Ga₇Li₄Sr₃P₁₁ (space group No. 63)
functional: ML-r2SCAN+rVV10 shifted to the HSE06 gap
estimated onset above band gap: 0.640 eV